{"formula": "Sr2MnIr4As3", "sg": "P-4m2", "xc": "ML-DFT-r2SCAN", "C44 [GPa]": 67.0}
{"formula": "Ca2RhPd3As4", "sg": "P-4m2", "xc": "ML-DFT-r2SCAN", "density of states at the Fermi energy [per eV per atom]": 0.561}